ML-r²SCAN+rVV10 predicts that Sn(100) on TiB(210) (FeB structure) (remark: this method failed a lab check) has a work of separation of 2.21 J/m².